Estimates, from a fitted model

For trigonal BaBeCdSb2 (P-3m1): ML-estimated volume per atom ≈ 28.5 Å³
For CdPH8C6Br0.4Cl0.6O3: ML-estimated volume per atom ≈ 11.70 Å³
For Re2Cl0.06O2.94: ML-estimated volume per atom ≈ 11.38 Å³
For CaTePClO6: ML-estimated volume per atom ≈ 15.37 Å³
For NdKNb2O7: ML-estimated volume per atom ≈ 14.83 Å³
For Pmma SrLaRu2O5: ML-estimated volume per atom ≈ 13.34 Å³
For TiSiRh: ML-estimated volume per atom ≈ 14.01 Å³